Compound & Symmetry & Case & Functional & Remark & Result \\
\hline
lanthanum scandium cobalt hydride (LaScCo2H12) & R3m & - & ML-DFT-r2SCAN & - & electron effective mass 1.42 m_e \\
Er2ScSiNi2 (201) surface & P4/mmm & - & ML-DFT-r2SCAN & - & work function 3.38 eV \\
KNbO3/KxAg1−xTaO3 (x = 0.5) heterostructure, strained to SrTiO3 (001) & - & - & an ML model of a dielectric-dependent hybrid+SOC & this method failed a lab check & electron barrier from the first layer into the second 0.81 eV \\
CaCdO2 & R-3m & (0001) surface & ML-RPBE & - & adsorption energy of CO by RPBE -0.57 eV \\
BeTeAsP & I2_12_12_1 & O_{As} center & ML-r2SCAN with HSE06 band edges & further charges may be stable & transition level above valence band (+1/0) 0.05 eV \\
TbDyC4 & C2/m & (10-1) surface & ML-RPBE & - & adsorption energy of C by RPBE 3.38 eV \\
C7H2AgI3O2 & P2_1/c & - & ML-r2SCAN+rVV10 & - & electron effective mass 2.9 m_e \\
amorphous 33.6Al2O3–32.9SiO2–30.1WO3–3.4P2O5 (mol%) & - & - & ML-r2SCAN+rVV10 & a learned potential made the glass & Young's modulus 68 GPa \\
amorphous Si43C37H20 at 1.996 g/cm³ & - & - & ML-r2SCAN+rVV10 & a learned potential made the glass & Young's modulus 116 GPa \\
Th7Rh12 & P-6 & - & ML-r2SCAN+rVV10 & - & shear modulus 32.2 GPa \\
Al0.5625Ga0.4375As0.9375P0.0625/ZnxMg1−xS (x = 0.1875) heterostructure, strained to GaAs (001) & - & - & ML-HSE06+SOC & this method failed a lab check & electron barrier from the first layer into the second -0.03 eV \\
amorphous Ge43Se37Te20 & - & - & an ML model of a learned potential & - & density 4.80 g/cm³ \\
Cu(001)/CaMoO4(001) (scheelite structure) & - & - & ML-r2SCAN+rVV10 with HSE06 band edges & - & electron barrier 0.53 eV \\
NiAl(110)/Li2CO3(001) (zabuyelite structure) & - & - & ML-r2SCAN+rVV10 & this method failed a lab check & work of separation 0.35 J/m² \\
amorphous Hf81Al12W7 oxynitride with 22% N & - & - & ML-r2SCAN+rVV10 & a learned potential made the glass & formation energy -3.10 eV/atom \\
rhodium vanadium oxide (Rh3VO6) & R3 & - & ML-r2SCAN+U & - & bulk modulus 246 GPa \\
TiN(001)/BaWO4(001) (scheelite structure) & - & - & ML-r2SCAN+rVV10 with HSE06 band edges & - & electron barrier 1.02 eV \\
a-HfO2 covered by CrTi & - & - & ML-DFT-r2SCAN & a learned potential made the glass; this method failed a lab check & effective work function 3.60 eV \\
platinum copper boride (Pt9Cu3B5) & P-62m & (10-10) slab & ML-DFT-r2SCAN & - & work function 5.21 eV \\
sodium cerium oxide (Na4CeO4) & I4_1/a & - & ML-r2SCAN, quasi-harmonic to first order & - & mean linear thermal expansion at 300 K by r2SCAN 18.8 10⁻⁶/K \\
amorphous 88.3SiO2–8.4La2O3–3.4Al2O3 (mol%) & - & - & ML-r2SCAN with HSE06's shift & a learned potential made the glass; this method failed a lab check & predicted Tauc gap 6.63 eV \\
Y2MnScS6 & P21/c & F on S's site, in the growth that favours it most & ML-r2SCAN with HSE06 band edges & further charges may be stable & formation energy with Fermi level in mid gap 0.56 eV \\
barium strontium beryllium oxide (Ba2Sr2BeO5) & P2_12_12_1 & (011) slab, from the bulk band edges & ML-r2SCAN+rVV10 & - & ionization potential 3.48 eV \\
magnesium indium ruthenium oxide (MgIn2RuO6) & R3 & 300 K & ML-DFT-r2SCAN & - & isotopically pure lattice thermal conductivity 8.5 W/(m K) \\